amorphous Hf61Sn26W13 oxide by ML-r²SCAN+rVV10 (remark: a learned potential made the glass) -> mean coordination of the cations 6.09
amorphous silicon lutetium oxynitride (Lu/(Si+Lu) = 0.34, N/(N+O) = 0.5) by ML-r²SCAN+rVV10 (remark: a learned potential made the glass) -> mean coordination of the cations 4.67
amorphous silicon aluminum barium oxynitride (Al/(Si+Al+Ba) = 0.23, Ba/(Si+Al+Ba) = 0.11, N/(N+O) = 0.19) by ML-r²SCAN+rVV10 (remark: a learned potential made the glass) -> mean coordination of the cations 4.46
a-In₀.₉Hf₀.₁O₁.₅₅ by ML-r²SCAN+rVV10 (remark: a learned potential made the glass) -> mean coordination of the cations 5.70